# Estimates from a network trained on simulations for known or invented materials (not calculations)

Within ML-r2SCAN+rVV10, P63/mmc Zr(10-10) on Fm-3m Ag(100) (remark: this method failed a lab check) is found to have a work of separation of 2.89 J/m².